# Values estimated by a neural network for possibly hypothetical materials

Crystal; Space group; Case; Method; Remark; Result
monoclinic NbAl35As18P18; C2, #5; -; ML-r2SCANh; -; predicted band gap 1.32 eV
amorphous Ge37Sb18Se27Te18; -; -; ML-r2SCAN+rVV10; a learned potential made the glass; density 5.29 g/cm³
tetragonal ScSi3(116); I4/mmm, #139; -; ML-r2SCAN meta-GGA; -; work function 4.17 eV
BeCoTaS4; Imma; -; ML-r2SCAN meta-GGA; -; bulk modulus 101 GPa
amorphous Ni58Zr33Fe9; -; -; ML-r2SCAN meta-GGA; "a learned potential made the glass; the modulus is about 15% above a fully relaxed glass's"; Young's modulus 104 GPa
orthorhombic V4Ag2P; Cmcm, #63; -; ML-r2SCAN meta-GGA; -; shear modulus 52 GPa
InAs0.25P0.75/In0.0625Al0.9375Sb on In0.25Al0.75Sb(001); -; -; ML-HSE06+SOC; this method failed a lab check; hole barrier from the first layer into the second -0.23 eV
rhombohedral Co2Si3Te3; R-3, #148; aluminum in an interstitial position, at the allowed chemical potentials that minimize its formation energy; ML-r2SCAN with HSE06 band edges; further charges may be stable; formation energy with Fermi level in mid gap 2.81 eV
tetragonal erbium orthophosphate; -; oxygen-site nitrogen; ML-DD-RSH-CAM; "further charges may be stable; 4f levels left out"; transition level above valence band (+1/0) 2.61 eV
tetragonal Ti12InSn2Ge2Te7; I-42m, #121; titanium vacancy diffusion, path: the easiest; ML-r2SCAN+rVV10 on a learned potential's paths; -; migration barrier 1.63 eV
orthorhombic Li3LaAs2; Pbcn, #60; -; ML-r2SCAN meta-GGA; -; mean lattice thermal conductivity with one isotope of each element at 300 K by the Boltzmann equation in r2SCAN 2.34 W/(m K)
hexagonal Ag3Ca4(PO4)3(TeO3); P63, #173; -; ML-HSE06 hybrid DFT; -; predicted band gap 4.16 eV
bilayer InSe; -; -; ML-r2SCAN+rVV10; this method failed a lab check; work of separation 0.240 J/m²
ScGa2/InGaP2(001); -; -; ML-r2SCAN meta-GGA; -; interface energy 0.12 J/m²
Na2Ni2O3; P21/c; temperature: 300; ML-r2SCAN meta-GGA; -; mean lattice thermal conductivity with one isotope of each element at 300 K by the Boltzmann equation in r2SCAN 4.6 W/(m K)
interface of β-Al0.25In0.5Ga1.25O3 with β-(Al0.625Ga0.375)2O3, (010) orientation, at the in-plane lattice constant of β-Al0.25In0.5Ga1.25O3; -; -; an ML model of a dielectric-dependent hybrid+SOC; this method failed a lab check; electron barrier from the first layer into the second 1.33 eV
P-3m1 Sc2C(01-11) on P-62m Pt2Ge(11-21); -; -; ML-r2SCAN+rVV10; this method failed a lab check; work of separation 3.52 J/m²
orthorhombic CuTe(001)/rhombohedral MoS2(0001); -; -; ML-r2SCAN+rVV10; this method failed a lab check; work of separation 0.28 J/m²
tetragonal Y3NpO4Cl4; P4mm, #99; -; ML-r2SCAN meta-GGA; -; electron effective mass 2.25 m_e
CsErZnTe3; Cmcm; -; ML-r2SCAN+rVV10; -; mean lattice thermal conductivity with one isotope of each element at 300 K by the Boltzmann equation in r2SCAN 1.19 W/(m K)
orthorhombic MgO4F3; Pbcm, #57; neutral oxygen-site vacancy, O-rich; ML-r2SCAN meta-GGA; -; formation energy 0.71 eV
CoSi2 on GaN(000-1); -; -; ML-r2SCAN with HSE06 band edges; this method failed a lab check; electron barrier 0.04 eV
orthorhombic Ra6Sr3La2Ni2Sb8; Cmc21, #36; -; ML-r2SCAN+rVV10, without spin-orbit coupling, over all directions; -; electron effective mass 0.77 m_e
amorphous Al42Mg34Si12Sr12 oxide; -; -; ML-r2SCAN meta-GGA; a learned potential made the glass; formation energy -3.05 eV/atom
interface of In0.125Al0.4375Ga0.4375As with AlAs, (001) orientation, at the in-plane lattice constant of In0.375Al0.625As; -; -; ML-HSE06+SOC; this method failed a lab check; hole barrier from the first layer into the second 0.29 eV
amorphous Ag53Hf24Al23 oxide; -; -; ML-r2SCAN+rVV10; a learned potential made the glass; formation energy -2.28 eV/atom
RaZrS3; P63/mmc; -; ML-r2SCAN meta-GGA; -; electronic permittivity by r2SCAN 7.66
Co(0001) on a CoO-terminated PtCoO2(01−11) (delafossite structure) substrate; -; -; ML-r2SCAN+rVV10; this method failed a lab check; work of separation 2.87 J/m²
tetragonal NaCaYCdF8; I-4m2, #119; -; ML-r2SCAN meta-GGA; -; mean lattice thermal conductivity with one isotope of each element at 300 K by the Boltzmann equation in r2SCAN 2.83 W/(m K)
amorphous Nb60Ti40 oxide; -; -; ML-r2SCAN with HSE06's shift; "a learned potential made the glass; this method failed a lab check"; predicted Tauc gap 4.09 eV
EuHf3Al4C4; Pn-3; -; ML-r2SCAN+rVV10; -; bulk modulus 149 GPa
orthorhombic Ba2Cu3Sn5(101); Ibam, #72; -; ML-RPBE; -; adsorption energy of H by RPBE -0.04 eV